Rough figures, taken from calculations and perturbed at random.

The predicted segregation energy normalized by the number of defects for a Σ11(113) grain boundary in Cu with C in hole 1, in a 2-fold cell, using approximate r2SCAN (VASP, on a learned potential's structure, coarse mesh), is -0.70 eV.
Turning to Mo Σ11(332) GB + C (interstitial, site 1), the approximate r2SCAN (Ansatz, relaxing) segregation energy normalized by the number of defects amounts to about -1.97 eV.
For the segregation energy normalized by the number of defects of the Cu Σ17(530) boundary (O in interstitial void no. 1), approximate r2SCAN (VASP, on a learned potential's structure, cutoff ev: 450, mesh ang: 32) yields -1.33 eV.
The approximate LDA (VASP, on a learned potential's structure) number for the segregation energy normalized by the number of defects of a (10-15) grain boundary in Ru, second form, with S in hole 1 is -1.93 eV.
The approximate r2SCAN segregation energy normalized by the number of defects for the Σ5(210) symmetric tilt grain boundary in Ir with S on the large-volume substitutional site is -2.11 eV.
